Approximate values: calculated results with some random noise added.

The approximate HSE06 hybrid DFT ΔE$_m$ for 3D migration for N$_\text{i}$ migration in 3C-silicon carbide (net charge 0, unpaired electrons: 1) is about 2.30 eV.
We report the approximate r2SCAN meta-GGA charge-state transition level (+5/+1) referenced to the VBM for a Ga$_\text{Si}$-Si$_\text{C}$ pair in 4H-silicon carbide (P6$_3$mc) (remark: Ga_Si–Si_C(+5) can rearrange into a lower defect; Ga_Si–Si_C(+5) may not be converged; Ga_Si–Si_C(+1) can rearrange into a lower defect; Ga_Si–Si_C can rearrange into a lower defect) as about -0.1 eV.
For reference, the approximate r2SCAN meta-GGA migration barrier within the (0 0 1) plane for B$_\text{i}$ migration in hcp titanium is 1.22 eV.
The approximate r2SCAN (VASP, unrelaxed, k points: 4) prediction for the electron SBH shift of the Si$_{0.5}$Ge$_{0.5}$/amorphous Ti$_{0.50}$(Si,Ge)0.50 interface (sample 13) with Se in place of Si at site 2 of layer 4 (neighboring atoms: 2 Ge and 2 Si) is -0.71 eV.
In the approximate HSE06 hybrid DFT description of a N$_\text{O}$-Si$_\text{Sc}$ pair in bixbyite scandium oxide, the binding energy for neutral pair from neutral constituents (isolated defects minus complex) is 3.94 eV.
When AlF$_3$ (01$\bar{1}$2) covered by rhombohedral Al$_2$O$_3$ (01$\bar{1}$2) is treated with approximate r2SCAN+rVV10, the work of separation is about 1.70 J/m².
The approximate r2SCAN+rVV10 prediction for the work of separation of Fe (100) covered by HoAs (100) is 2.96 J/m².
If you need the dopant energy at the interface relative to that in bulk Si$_{0.75}$Ge$_{0.25}$ for the Si/Si$_{0.75}$Ge$_{0.25}$(001) heterostructure with Al replacing an interfacial Ge or Si atom (areal density 1.66 × 10¹⁴ cm⁻²) (remark: the alloy is an ordered stand-in), approximate r2SCAN meta-GGA gives 0.03 eV.
For Al on Zn's site next to Si on Ga's site in InGaZnO4 (P2/m, an ordered alloy), we find the approximate PBE0 binding energy for Al$_\text{Zn}$[+1] + Si$_\text{Ga}$[+1] ⇌ (Al$_\text{Zn}$–Si$_\text{Ga}$)[+2] (isolated defects minus complex) to be -0.42 eV.
For the valence band offset of LaAlO$_3$ with respect to Li$_2$AgSb for the cubic LaAlO$_3$ (110)/Li$_2$AgSb (110) heterojunction, the approximate r2SCAN+rVV10 with HSE06 band edges value is about -4.25 eV.
